These notes report only estimates from a machine-learned model of what the named methods would give, not calculations or measurements. Some random noise has been added.

Based on ML-estimated r²SCAN, the interface segregation energy for the GdSi/Si (110) heterointerface hosting indium at a site normally held by Si (remark: an idealized interface) is estimated at about -1.9 eV.
For ScAs (rock salt) on Ge (111) with one aluminum atom in place of a host Ge atom at the interface (remark: an idealized interface), ML-estimated r²SCAN gives the bulk-to-interface segregation energy as about -0.5 eV.
The entry for the zirconium interstitial at the interface between Hf4CuSi4 (relaxed from COD 7213544) and SiGe (110) (remark: an idealized interface) records the ML-estimated r²SCAN best-site segregation energy (interface minus semiconductor interior) as -3.70 eV.
If ML-estimated r²SCAN is used for the tellurium-on-Si substitution placed at the Ti-on-SiGe (001) interface (remark: an idealized interface), the resulting best-site segregation energy is about -2.02 eV.
